Approximate values: calculated results with some random noise added.

In this work, the hole barrier from the lower sheet into the upper for the GeH/MgPSe3 vdW heterojunction (remark: this method failed a lab check: barrier for holes) at the approximate r2SCAN+rVV10 with HSE06 band edges level is about -2.3 eV.
The approximate HSE06 + spin-orbit coupling data give the hole barrier from the first layer into the second for In0.6875Al0.3125As/In0.4375Al0.4375Ga0.125As on InP(001) as 0.18 eV.
The approximate HSE06 value of the metastable transition level below conduction band (-2/-3) for an Al–vacancy defect pair (Al_Hf–V_O) in ordered Hf0.5Zr0.5O2 (Pc, No. 7, ordered alloy structure) is 0.2 eV.
Approximate HSE06 predicts the transition level below conduction band (+1/0) for a Sn–F defect pair (Sn_Ga–F_i) in InGaZnO4 (P2/m, No. 10, ordered alloy structure) to be about 2.48 eV.
Based on approximate HSE06, the migration barrier (in all three dimensions) for diffusion of interstitial Mn in diamond-cubic C (neutral charge state, unpaired electrons: 1) (remark: If the spin changes on the way, to 3 unpaired electrons, the barrier in r2SCAN could be as low as 1.38 eV; If the spin changes on the way, to 3 unpaired electrons, the barrier in HSE06 could be as low as 0.82 eV) is estimated at about 1.2 eV.
Here the segregation energy from the bulk for the tin atom replacing silicon at film site 22, with 8 titanium and 2 silicon neighbours, in wide sample 4 of an amorphous Ti0.50Si0.50 contact to silicon is given by approximate r2SCAN (VASP, relaxed, k points: 3, spin orbit: False) as about 0.7 eV.
For a system consisting of Bi incorporated on the P sublattice at the In0.5Al0.5P-on-In0.5Ga0.5P(001) interface (2D concentration of 1.55×10¹⁴ atoms per cm²), the approximate HSE06 partition energy (inside In0.5Al0.5P less inside In0.5Ga0.5P) is about 0.2 eV.
Estimated conduction offset (film less substrate) for a rhombohedral Bi2Te3 (0001)/trigonal MgAl2C2 (0001) stack (approximate r2SCAN+rVV10 with HSE06 band edges): about -2.6 eV.
The approximate r2SCAN+rVV10 with HSE06 band edges prediction for the hole barrier from the lower sheet into the upper of the CF/PbI2 vdW heterojunction (remark: this method failed a lab check: barrier for holes) is about 2.3 eV.
Approximate r2SCAN predicts the free energy of segregation to grain boundaries for Re in Ag at 500 K to be -0.3 eV.
